LaPS3 in bilayer form was studied in ML-r2SCAN+rVV10 (remark: this method failed a lab check), where its work of separation equals 0.270 J/m². Within ML-r2SCAN+rVV10, bilayer HgMgPBr (remark: this method failed a lab check) is found to have a work of separation of 0.303 J/m². Within ML-r2SCAN+rVV10, InTcTe3 in bilayer form (remark: this method failed a lab check) is found to have a work of separation of 0.304 J/m². Within ML-r2SCAN+rVV10, bilayer CuMnP2Se6 (group 148) (remark: this method failed a lab check) is found to have a work of separation of 0.278 J/m². SbOAs2 in bilayer form was studied in ML-r2SCAN+rVV10 (remark: this method failed a lab check), where its work of separation equals 0.333 J/m². Within ML-r2SCAN+rVV10, WSe2 in bilayer form (remark: this method failed a lab check) is found to have a work of separation of 0.350 J/m². bilayer V2FeCl10 was studied in ML-r2SCAN+rVV10 (remark: this method failed a lab check), where its work of separation equals 0.215 J/m². Within ML-r2SCAN+rVV10, bilayer LiC2Te2O6F6 (remark: this method failed a lab check) is found to have a work of separation of 0.237 J/m². Within ML-r2SCAN+rVV10, bilayer AgInSb2Se6 (remark: this method failed a lab check) is found to have a work of separation of 0.340 J/m². bilayer CuTe was studied in ML-r2SCAN+rVV10 (remark: this method failed a lab check), where its work of separation equals 0.344 J/m². Within ML-r2SCAN+rVV10, Ag2BrF(H2O) in bilayer form (remark: this method failed a lab check) is found to have a work of separation of 0.571 J/m². VTe2 in bilayer form was studied in ML-r2SCAN+rVV10 (remark: this method failed a lab check), where its work of separation equals 0.361 J/m². VPS4 in bilayer form was studied in ML-r2SCAN+rVV10 (remark: this method failed a lab check), where its work of separation equals 0.246 J/m². Nb2CS2 in bilayer form was studied in ML-r2SCAN+rVV10 (remark: this method failed a lab check), where its work of separation equals 0.384 J/m². Within ML-r2SCAN+rVV10, VP4 in bilayer form (remark: this method failed a lab check) is found to have a work of separation of 0.429 J/m². Within ML-r2SCAN+rVV10, AlBrTe3 in bilayer form (remark: this method failed a lab check) is found to have a work of separation of 0.243 J/m². Within ML-r2SCAN+rVV10, RbAsH2O2 in bilayer form (remark: this method failed a lab check) is found to have a work of separation of 0.216 J/m². Within ML-r2SCAN+rVV10, NaInI4O12 in bilayer form (remark: this method failed a lab check) is found to have a work of separation of 0.756 J/m². Within ML-r2SCAN+rVV10, bilayer ZrNbS4 (remark: this method failed a lab check) is found to have a work of separation of 0.328 J/m². Within ML-r2SCAN+rVV10, SrBi2O4 in bilayer form (remark: this method failed a lab check) is found to have a work of separation of 0.353 J/m². YVS4 in bilayer form was studied in ML-r2SCAN+rVV10 (remark: this method failed a lab check), where its work of separation equals 0.253 J/m². Within ML-r2SCAN+rVV10, ThSiTe in bilayer form (remark: this method failed a lab check) is found to have a work of separation of 0.360 J/m². Ag2AsF(H2O) in bilayer form was studied in ML-r2SCAN+rVV10 (remark: this method failed a lab check), where its work of separation equals 0.438 J/m². two-layer Mg3Pb2O5(OH)4 (bulk space group 185) was studied in ML-r2SCAN+rVV10 (remark: this method failed a lab check), where its work of separation equals 0.543 J/m². Within ML-r2SCAN+rVV10, CoSSe in bilayer form (remark: this method failed a lab check) is found to have a work of separation of 0.674 J/m². Within ML-r2SCAN+rVV10, bilayer Mn2Ga2S5 (remark: this method failed a lab check) is found to have a work of separation of 0.273 J/m². GaGeSe in bilayer form was studied in ML-r2SCAN+rVV10 (remark: this method failed a lab check), where its work of separation equals 0.251 J/m². Within ML-r2SCAN+rVV10, SrI2 in bilayer form (remark: this method failed a lab check) is found to have a work of separation of 0.180 J/m². CrCu2Se4 in bilayer form was studied in ML-r2SCAN+rVV10 (remark: this method failed a lab check), where its work of separation equals 0.354 J/m². Within ML-r2SCAN+rVV10, AlGeTe3 in bilayer form (remark: this method failed a lab check) is found to have a work of separation of 0.249 J/m². NbNiTe5 in bilayer form was studied in ML-r2SCAN+rVV10 (remark: this method failed a lab check), where its work of separation equals 0.351 J/m². Within ML-r2SCAN+rVV10, TaNi2S2 in bilayer form (remark: this method failed a lab check) is found to have a work of separation of 0.379 J/m².